1. P63/mmc Ta3AlC2(0001) on 6H SiC(10-10): ML-r2SCAN+rVV10 with HSE06 band edges (remark: this method failed a lab check) electron barrier 1.32 eV
2. orthorhombic barium bromide (001) contacted by orthorhombic nickel monoboride (010): ML-r2SCAN+rVV10 with HSE06 band edges (remark: this method failed a lab check) electron barrier 2.54 eV
3. cubic zinc thioaluminate (111) contacted by monoclinic CuAl (112̄): ML-r2SCAN+rVV10 with HSE06 band edges (remark: this method failed a lab check) electron barrier 1.09 eV
4. tetragonal La₂Pd₂O₅ (100) contacted by cubic aluminum (111): ML-r2SCAN+rVV10 with HSE06 band edges (remark: this method failed a lab check) electron barrier 0.68 eV
5. Fm-3m Rh(100) on Fd-3m ZnAl2O4(110): ML-r2SCAN+rVV10 with HSE06 band edges (remark: this method failed a lab check) electron barrier 2.81 eV
6. cubic cesium hydride (100) contacted by cubic molybdenum (100): ML-r2SCAN+rVV10 with HSE06 band edges (remark: this method failed a lab check) electron barrier 0.12 eV
7. rhombohedral bismuth telluride (0001) contacted by cubic dirhodium phosphide (111): ML-r2SCAN+rVV10 with HSE06 band edges (remark: this method failed a lab check) electron barrier -0.65 eV
8. cubic strontium sulfide (100) contacted by hexagonal LaZn₅ (112̄1): ML-r2SCAN+rVV10 with HSE06 band edges (remark: this method failed a lab check) electron barrier 0.74 eV
9. trigonal CaMg₂Bi₂ (0001) contacted by tetragonal NbIr (100): ML-r2SCAN+rVV10 with HSE06 band edges (remark: this method failed a lab check) electron barrier 0.46 eV
10. trigonal magnesium iodide (0001) contacted by cubic ScRh₃ (111): ML-r2SCAN+rVV10 with HSE06 band edges (remark: this method failed a lab check) electron barrier 0.80 eV
11. Fm-3m TiC(100) on Fm-3m RaF2(110): ML-r2SCAN+rVV10 with HSE06 band edges (remark: this method failed a lab check) electron barrier 2.69 eV
12. cubic magnesium oxide (100) contacted by monoclinic molybdenum dioxide (010): ML-r2SCAN+rVV10 with HSE06 band edges (remark: this method failed a lab check) electron barrier 5.19 eV